melt-quenched amorphous Ti18.5Al16.3La1.5O63.7
functional: ML-r²SCAN with HSE06's shift
remark: a learned potential made the glass; this method failed a lab check
estimated Tauc-plot optical bandgap: 4.2 eV

Mg24MnBe7Te32 (Pm-3m, No. 221)
functional: ML-r²SCAN and r²SCAN+rVV10
εs: 10

MnNiGe (P-3m1), (0001) surface
functional: ML-DFT-r2SCAN
workfunction: 3.8 eV

Ba2SiSe2S2 (P21/m)
functional: ML-DFT-HSE06
clamped-ion dielectric permittivity ε(∞): 4.6

CaTiO3/LaAl0.5Ga0.5O3 heterojunction, coherently strained to (001)-oriented AgNbO3
functional: an ML model of a dielectric-dependent hybrid + spin-orbit coupling
remark: this method failed a lab check
conduction band offset Ec(second layer) − Ec(first layer): 1.7 eV

orthorhombic YScO3(100)/cubic AgCl(110)
functional: ML-r²SCAN+rVV10
remark: this method failed a lab check
ideal work of separation: 1.2 J/m²

Sr2RhB2 (Immm)
functional: ML-DFT-r2SCAN
estimated energy band gap: 0.0 eV

BiMo6Se8 (R-3), (0001) surface
functional: ML-DFT-r2SCAN
workfunction: 4.8 eV